Machine-learning estimates, not calculations

orthorhombic SiSe2 (110) covered by hexagonal WN (0001)
functional: surrogate r2SCAN+rVV10
remark: this method failed a lab check: work of separation
ideal work of separation: 1.03 J/m²

I4/mmm MoSi2(001) on Fm-3m Ag(110)
functional: surrogate r2SCAN+rVV10
ideal work of separation: 2.07 J/m²

orthorhombic Sb2Se3 (100) covered by cubic ZrIr3 (100)
functional: surrogate r2SCAN+rVV10
remark: this method failed a lab check: work of separation
ideal work of separation: 3.15 J/m²

hexagonal LaGa2 (10-12) covered by hexagonal Tl (0001)
functional: surrogate r2SCAN+rVV10
ideal work of separation: 1.43 J/m²

Pm-3n V3Sn(110) on Pnma LaYO3(001)
functional: surrogate r2SCAN+rVV10
remark: this method failed a lab check: work of separation
ideal work of separation: 2.4 J/m²

orthorhombic FeP2 (001) covered by monoclinic Mg3P2O8 (011)
functional: surrogate r2SCAN+rVV10
ideal work of separation: 0.62 J/m²

orthorhombic CoB (001) covered by orthorhombic YGe3 (001)
functional: surrogate r2SCAN+rVV10
ideal work of separation: 3.03 J/m²

hexagonal Pt2B (10-10) covered by trigonal Ta2N (0001)
functional: surrogate r2SCAN+rVV10
ideal work of separation: 5.59 J/m²

Pm-3m ScAl3(111) on Pnnm FeSe2(001)
functional: surrogate r2SCAN+rVV10
remark: this method failed a lab check: work of separation
ideal work of separation: 2.08 J/m²

cubic TmIn3 (111) covered by cubic VTc (111)
functional: surrogate r2SCAN+rVV10
ideal work of separation: 3.17 J/m²

Fm-3m CaSe(100) on F-43m GaSb(100)
functional: surrogate r2SCAN+rVV10
ideal work of separation: 0.69 J/m²

Pa-3 PdSb2(110) on Fm-3m Pt(100)
functional: surrogate r2SCAN+rVV10
ideal work of separation: 3.32 J/m²